Predictions of a model fitted to DFT for real and hypothetical materials

TbLiSi (space group P63mc, hexagonal) / ML-r²SCAN / Fermi velocity v_F (rms) 3.74 ×10⁵ m/s
TaZrCaN3 (space group P21/m, monoclinic) / ML-r²SCAN / Fermi velocity v_F (rms) 3.69 ×10⁵ m/s
CuPt4Y2As3 (space group P-4m2, tetragonal) / ML-r²SCAN / Fermi velocity v_F (rms) 4.59 ×10⁵ m/s
UAm3Tm3O12 (space group Cmce, orthorhombic) / ML-r²SCAN / Fermi velocity v_F (rms) 0.665 ×10⁵ m/s
Ba2Ge2Sb (space group P4/mbm, tetragonal) / ML-r2SCAN+rVV10 / Fermi velocity v_F (rms) 5.79 ×10⁵ m/s
Pd6CrTa (space group P4/mmm, tetragonal) / ML-r²SCAN / Fermi velocity v_F (rms) 3.77 ×10⁵ m/s
Al6CrTi17 (space group Amm2, orthorhombic) / ML-r²SCAN / Fermi velocity v_F (rms) 1.35 ×10⁵ m/s
Zn2Pd6P (space group P-62m, hexagonal) / ML-r²SCAN / Fermi velocity v_F (rms) 5.49 ×10⁵ m/s
Mn2AlGe6B2Pd4 (space group P4/mmm, tetragonal) / ML-r²SCAN / Fermi velocity v_F (rms) 4.94 ×10⁵ m/s
Sn4Ti2Yb (space group I4/mmm, tetragonal) / ML-r²SCAN / Fermi velocity v_F (rms) 3.05 ×10⁵ m/s
CaFe3Ga2 (space group P6/mmm) / ML-r²SCAN / Fermi velocity v_F (rms) 3.95 ×10⁵ m/s
LaPtIn4 (space group Cmcm) / ML-r²SCAN / Fermi velocity v_F (rms) 7.11 ×10⁵ m/s